Rough figures, taken from calculations and perturbed at random

## HfO2 (P21/c), H migration by the interstitial mechanism, monoclinic, charge +1
approximate DFT-HSE06 results
migration barrier (within the (1 0 0) plane): 0.72 eV